Crystal; Space group; System; Functional; Remark; Result
Al₅Au₆Co; Cmmm; -; ML-DFT (r2SCAN); -; magnetisation 0.023 T
In₅S₈Tl; C2/m; at 300 K; ML-DFT (r2SCAN); -; lattice thermal diffusivity 0.41 mm²/s
LaO₂PSe; Cmcm; -; ML-DFT (r2SCAN); -; hydrostatic bulk modulus 73 GPa
Ca₃HfNb₂; Imma; -; ML-DFT (r2SCAN); -; daylight through a 10 nm film 29.9 %
BaIn3Ag4Au; P31m; -; ML-DFT (r2SCAN); -; volume 23.9 Å³/atom
GaPSe4; P21/c; -; ML-r2SCAN+rVV10; -; mean phonon frequency 184 cm-1
glassy Si₆As₁₃Te₇₂Se₉ (at.%); -; -; ML-r2SCAN+rVV10; a learned potential made the glass; mean bond length 2.680 Å
H₆Na₄Ru; R3̄c; -; ML-r2SCAN shifted to the HSE06 gap; -; onset of direct absorption at 10 per μm 4.44 eV
AlCuOSe; I2₁2₁2₁; at 300 K; ML-DFT (r2SCAN); -; median free path (heat carriers) 7.2 nm
Cd(SeH)I; C2/m; -; ML-r2SCAN+rVV10 shifted to the HSE06 gap; -; birefringence at 589 nm 0.091
F₉NiPd₂; P321; -; ML-DFT (r2SCAN); -; largest atomic moment 1.64 μB
Br₉Cs₃PbSn₂; P3̄m1; -; ML-r2SCAN with spin–orbit coupling; -; conduction spin splitting 0.0 meV
ordered Sc₂Mg₀.₅Zn₀.₅; P4/mmm; -; ML-DFT (r2SCAN); -; unscreened plasma energy of free electrons 2.81 eV
Zr12Co3Cu3Sn2Ge4; Pm; -; ML-DFT (r2SCAN); -; elastic constant (C12) 87 GPa
AlB₄Ca₂Os; Pnma; -; ML-DFT (r2SCAN); -; states at Fermi level 0.277 per eV per atom
Cu₅Ga₂Si; Cmmm; -; ML-DFT (r2SCAN); -; width of hyperbolic range 0.000 eV